Estimated by a model fitted to DFT

ML-DFT-HSE06 gives a pair made of N substituting for O and a Cr interstitial defect in hexagonal lanthanum oxide (remark: shallow levels aren't counted) a (2-/3-) CTL above the VBM of 5.27 eV.
estimated DFT-HSE06 gives Re on Si's site next to Y on Si's site in HfSiO4 (I41/amd) (remark: shallow levels aren't counted) a (3+/2+) CTL above the VBM of 0.17 eV.
ML-DFT-HSE06 gives interstitial H next to interstitial N in 2H-MoS2 (P63/mmc) a pair binding energy for Fermi energy at the valence band edge (positive means attraction) of 0.8 eV.
ML-DFT-HSE06 predicts that a pair made of Nb substituting for B and a B interstitial in cubic boron arsenide (F4̄3m, No. 216) has a pair binding energy for Fermi energy at the conduction band edge (positive means attraction) of 1.29 eV.
estimated DFT-HSE06 gives Ga on O's site next to Sn on Ti's site in rutile TiO2 (P42/mnm) a pair binding energy for Ga_O³⁺ + Sn_Ti⁰ -> (Ga_O-Sn_Ti)³⁺ (positive means attraction) of 0.18 eV.
ML-DFT-HSE06 gives interstitial Cl next to interstitial Cr in diamond cubic Si (Fd-3m) a pair binding energy for neutral defects (positive means attraction) of 1.07 eV.
ML-DFT-HSE06 gives Ag migration by the interstitial mechanism in HfO2 (Pca21) (polar orthorhombic, charge +2) a migration barrier of 1.74 eV.
surrogate DFT-HSE06 gives a pair made of B substituting for Ge and a F interstitial defect in tetragonal germanium dioxide (remark: shallow levels aren't counted) a (0/1-) CTL below the CBM of 2.38 eV.
estimated DFT-HSE06 gives a pair made of Ga substituting for In and a Fe interstitial defect in indium phosphide (InP) a pair binding energy for neutral defects (positive means attraction) of 0.1 eV.
surrogate DFT-HSE06 predicts that a pair made of Ca substituting for B and a F interstitial defect in cubic boron nitride has a pair binding energy for Fermi energy at the valence band edge (positive means attraction) of 1.56 eV.
ML-estimated DFT-r2SCAN predicts that Lu migration by the vacancy mechanism in ZrN (Fm-3m) (rock-salt, on N's site, paired with a vacancy of N) has a migration barrier of 3.88 eV.
ML-predicted DFT-r2SCAN predicts that diffusion of interstitial Ru in zinc telluride (ZnTe) (triply positive) has a migration barrier of 1.09 eV.
ML-estimated DFT-r2SCAN gives Pd migration by the interstitial mechanism in CdTe (F-43m) (zinc-blende, charge 0) a migration barrier of 0.44 eV.
ML-predicted DFT-r2SCAN predicts that diffusion of interstitial Ru in zinc sulfide (ZnS) (F4̄3m, No. 216) (zinc-blende, net charge +4) has a migration barrier of 1.6 eV.
ML-DFT-HSE06 predicts that a pair made of S substituting for As and a Li interstitial defect in gallium arsenide (GaAs) (remark: shallow levels aren't counted) has a (2+/0) CTL above the VBM of 1.14 eV.
ML-DFT-r2SCAN gives W migration by the vacancy mechanism in NiSi (Pnma) (orthorhombic, on Si's site, paired with a vacancy of Si) a migration barrier of 1.91 eV.